Task: estimate the ML-r²SCAN result for Li2GaBO4 (P4/mmm).
Answer: estimated Eg^dir 4.34 eV

Task: estimate the ML-HSE06 result for Rb3Sn2PaS6 (C2/m).
Answer: estimated Eg^dir 2.27 eV

Task: estimate the ML-r2SCAN+rVV10 result for YPS3 (P212121).
Answer: estimated Eg^dir 1.93 eV

Q: What does ML-r²SCAN give for NaAg7Rh8S16 (Cm)?
A: The estimated Eg^dir is 0.80 eV.

Q: What does ML-r2SCAN+rVV10 give for Te2Br2 (Aea2)?
A: The estimated Eg^dir is 1.29 eV.

Q: What does ML-HSE06 give for Sr8H8Br3ClO8F4 (C2/m)?
A: The estimated Eg^dir is 6.08 eV.

Task: estimate the ML-HSE06 result for K2TiO2Se (C2/c).
Answer: estimated Eg^dir 3.49 eV

Q: What does ML-HSE06 give for KNbS6 (Cc)?
A: The estimated Eg^dir is 2.62 eV.

Task: estimate the ML-HSE06 result for Sr2Ce2Sn3O9 (C2/c).
Answer: estimated Eg^dir 2.17 eV

Task: estimate the ML-r2SCAN+rVV10 result for C14H20O2S (P1).
Answer: estimated Eg^dir 3.87 eV

Q: What does ML-r2SCANh give for Ga8Sn27Sb10As2 (I-43m)?
A: The estimated Eg^dir is 0.83 eV.

Task: estimate the ML-r²SCAN result for MgIn3Mo2HO12 (C2/c).
Answer: estimated Eg^dir 2.91 eV

Task: estimate the ML-PBEsol result for LaCd2NbN4 (P3121).
Answer: estimated Eg^dir 1.62 eV

Q: What does ML-r²SCAN give for K2CaV2O7 (P-1)?
A: The estimated Eg^dir is 3.86 eV.

Task: estimate the ML-r2SCAN+rVV10 result for TlBaGaCl6 (P-31c).
Answer: estimated Eg^dir 4.10 eV

Q: What does ML-r2SCAN+rVV10 give for Ag2TiSnS4 (Pc)?
A: The estimated Eg^dir is 1.54 eV.

Q: What does ML-r2SCAN+rVV10 give for C8H16Se2O6 (P21/c)?
A: The estimated Eg^dir is 4.27 eV.

Task: estimate the ML-HSE06 result for Gd7Fe8Ag14As2O34 (C2).
Answer: estimated Eg^dir 1.50 eV

Task: estimate the ML-r²SCAN result for Ba5Yb8Sr4O21 (I4/m).
Answer: estimated Eg^dir 0.59 eV

Task: estimate the ML-HSE06 result for ordered Rb0.4Na0.4Li0.2F (Immm).
Answer: estimated Eg^dir 8.27 eV

Task: estimate the ML-r2SCAN+U result for TiV2O7 (Pa-3).
Answer: estimated Eg^dir 2.46 eV

Task: estimate the ML-r2SCAN+rVV10 result for Cs2Tl3GaI6 (C2/m).
Answer: estimated Eg^dir 2.69 eV

Q: What does ML-r²SCAN give for Ag2SO3 (P31c)?
A: The estimated Eg^dir is 2.61 eV.

Q: What does ML-HSE06 give for Ag2ThAs2 (P-3m1)?
A: The estimated Eg^dir is 1.51 eV.

Q: What does ML-r²SCAN give for SrNdGaO4 (I4mm) (remark: 4f levels left out)?
A: The estimated Eg^dir is 4.27 eV.

Task: estimate the ML-r²SCAN result for dipotassium imidodisulfate (C2/c).
Answer: estimated Eg^dir 6.10 eV

Task: estimate the ML-r²SCAN result for ZrNbVGeN6 (Pm).
Answer: estimated Eg^dir 0.92 eV

Task: estimate the ML-HSE06 result for ZnSi3As2 (P1).
Answer: estimated Eg^dir 1.33 eV

Q: What does ML-HSE06 give for Y2AgNiO5 (C2/m)?
A: The estimated Eg^dir is 1.45 eV.

Task: estimate the ML-HSE06 result for PbCaNiTiO6 (Pma2).
Answer: estimated Eg^dir 2.46 eV

Q: What does ML-HSE06 give for calcium iodide (P1)?
A: The estimated Eg^dir is 4.75 eV.

Q: What does ML-HSE06 give for BiAuOS (P21)?
A: The estimated Eg^dir is 2.17 eV.